Task: estimate the ML-r2SCAN result for TiAl3 on ZnS(110).
Answer: energy per unit interface area 0.8 J m-2

Task: estimate the ML-r2SCAN result for PdCu3 on 6H-SiC(000-1).
Answer: energy per unit interface area 1.3 J m-2